A fitted model's guesses (not first-principles results)

Within ML-DFT-r2SCAN, Zn3Cu8Ba3 (Immm) is found to have a plasma frequency of 3.7 eV.
monolayer SnS on Sc(10-10) was studied in ML-r2SCAN+rVV10 with HSE06 band edges (remark: this method failed a lab check), where its Schottky barrier Φ_n equals 0.8 eV.